Calculated results with some random noise added

We ran approximate HSE on a N_O-N_O pair in ferroelectric orthorhombic hafnium oxide (remark: N_O–N_O(+4) may not be converged) and found that its binding energy for (N_O–N_O)•••• from N_O•• + N_O•• (positive if bound) is 2.73 eV.